Values estimated by a neural network for possibly hypothetical materials (not simulated directly):

Task: estimate the ML-r²SCAN result for ScTa on amorphous SiO2 (remark: a learned potential made the glass).
Answer: unrelaxed work of separation 3.44 J/m²

Task: estimate the ML-r²SCAN and PBEsol+U result for Mg₆Se₇ (space group P3̄m1).
Answer: electronic permittivity 7.00

Task: estimate the ML-r²SCAN result for Au2Mo2O7 (space group Pbcm).
Answer: static dielectric constant 9.1

Task: estimate the ML-r²SCAN+rVV10 with HSE06 band edges result for LiAlO₂(100) covered by Pt₃Sn(111).
Answer: electron barrier 3.02 eV

Q: What does ML-r²SCAN give for the Au–Ti antisite pair in Y₄Ti₃Ag₃Au₁₁ (space group P2/m) (charge: 0)?
A: The energy to exchange two nearby atoms is 0.79 eV.

Task: estimate the ML-r²SCAN+rVV10 result for Mg3Si5Hg2Sb10 (space group I-42d) (remark: without LO-TO splitting).
Answer: highest zone-center phonon frequency 360 cm-1

Q: What does ML-r²SCAN+rVV10 give for Rb2SeI2Cl4 (space group I4/m)?
A: The formation energy is -1.19 eV/atom.

Task: estimate the ML-r²SCAN+rVV10 result for 1L HfSe₂ supported on Pt(100).
Answer: unrelaxed work of separation 1.46 J/m²

Task: estimate the ML-r²SCAN+rVV10 result for amorphous Al72In28 oxide (remark: a learned potential made the glass).
Answer: formation energy -2.79 eV/atom

Task: estimate the ML-HSE result for Tl₃InGa₄Te₈ (space group R3m).
Answer: predicted band gap 0.66 eV

Q: What does ML-r²SCAN give for ZrCr₄₇C₄₈ (space group P6̄2m)?
A: The predicted band gap is 0.00 eV.

Task: estimate the ML-r²SCAN result for a (010) slab of TlBiO₃ (space group P2₁/c) (from the bulk band edges).
Answer: ionization energy 5.87 eV

Task: estimate the ML-r²SCAN result for Gd₂ScAl₂B₃O₁₂ (space group Ibam).
Answer: shear modulus 97 GPa

Q: What does ML-r²SCAN+rVV10 give for Sr3TaSb3O (space group Pnma)?
A: The mean lattice thermal conductivity with one isotope of each element at 300 K by the Boltzmann equation in r2SCAN is 2.41 W/(m K).

Task: estimate the ML-HSE result for arsenic-site molybdenum in InAs (space group F4̄3m) (remark: further charges may be stable).
Answer: transition level above valence band (0/-1) 0.44 eV

Task: estimate the ML-r²SCAN+rVV10 result for La₃Th₅ZnMoAs₉ (space group R3̄m).
Answer: predicted band gap 0.00 eV